Calculated results with some random noise added

With approximate HSE06, we obtain for a defect pair of a N-for-O substitution and a Si-for-Hf substitution in monoclinic ordered Hf0.5Zr0.5O2 [Pc, No. 7] (an ordered alloy) a binding energy E_b (isolated defects minus complex) for neutral pair from neutral constituents of 0.47 eV.

With approximate HSE06, we obtain for a defect pair of a Ge-for-In substitution and an interstitial F atom in bixbyite In2O3 (remark: Ge_In–F_i can rearrange into a lower defect; F_i can rearrange into a lower defect) a binding energy E_b (isolated defects minus complex) for neutral pair from neutral constituents of 2.33 eV.

With approximate HSE06, we obtain for a defect pair of an Al-for-Ge substitution and a vacancy on the O sublattice in argutite (GeO2) a binding energy E_b (isolated defects minus complex) for neutral pair from neutral constituents of 3.56 eV.

With approximate HSE06, we obtain for a defect pair of a P-for-Si substitution and a vacancy on the Hf sublattice in tetragonal HfSiO4 [I4_1/amd, No. 141] (remark: P_Si–v_Hf can rearrange into a lower defect) a charge-state transition level (-1/-3) referenced to the VBM of 1.88 eV.

With approximate HSE06, we obtain for a defect pair of a C-for-B substitution and a C-for-N substitution in hexagonal BN a binding energy E_b (isolated defects minus complex) for neutral pair from neutral constituents of 3.79 eV.

With approximate r2SCAN, we obtain for P migration by the interstitial mechanism in La2O3 [P-3m1] (hexagonal, charge +5) (remark: The lowest form's or the saddle's largest moves, in the smaller cell and then in HSE06, add up to over 0.8 Å, so HSE06's value is less sure) a (0 0 1) in-plane migration barrier of 2.07 eV.

Calculations on a defect pair of a Zn-for-In substitution and a vacancy on the P sublattice in InP (indium phosphide) with approximate HSE06 yield a binding energy E_b (isolated defects minus complex) for E_F at the CBM of 0.25 eV.

With approximate HSE06, we obtain for a defect pair of a substitutional Mg dopant and the vacancy in diamond (C) (remark: Mg_C–v_C(-3) may not be converged) a charge-state transition level (-2/-3) under the CBM of 0.93 eV.